Every entry in this file is a machine-learned estimate of what the listed functional would return, not a calculated or measured result. Some random noise has been added.

The table lists the ML-estimated r2SCAN dopant segregation energy for Mn at an interstitial site at the interface that SiGe(001) forms with Ca (remark: an idealized interface) as -1.3 eV.
What does ML-estimated HSE06 give for the binding energy (drop in energy from two distant neutral defects to one neutral pair) of the first-neighbour pair formed by substitutional Zr on the Si site and the Ta-on-Ge substitution in SiGe? 2.2 eV.
With the ML-estimated HSE06 functional, the defect-pair binding energy for the B_Sc substitutional defect immediately neighbouring the Zn_i defect in bixbyite Sc2O3 (remark: all defects neutral) works out to about 2.51 eV.
With ML-estimated HSE06, the binding energy (drop in energy from two distant neutral defects to one neutral pair) for the Li interstitial next to the Cu_i defect in MoS2 (P63/mmc) is about 0.7 eV.
Modelling the 1NN complex of As occupying one O site with a single Ba atom replacing In in In2O3 (Ia-3) (remark: all defects neutral) with ML-estimated HSE06, one finds that the defect-pair binding energy is 0.8 eV.
We consider the Zr5Ge3/Ge(111) interface with interstitial Ta (remark: an idealized interface), for which the ML-estimated r2SCAN interface segregation energy (referenced to the dopant inside the semiconductor, negative if the best interface site attracts it) is -4.0 eV.
Modelling the nearest-neighbour pair of one Mo atom in an interstitial position and a single Cu interstitial in BAs (F-43m) with ML-estimated HSE06, one finds that the neutral-pair binding energy (positive when the pair is more stable than its separate neutral parts) is 0.7 eV.
The segregation energy for Te on the Si sublattice at the interface that SiGe3(001) forms with amorphous SiO2 (remark: an idealized interface; a learned potential made the glass), according to ML-estimated r2SCAN, is about -1.6 eV.
